At the ML-RPBE level, the (001) surface of In3Pd2Te (I4/mmm) shows an adsorption energy of H by RPBE of 0.49 eV.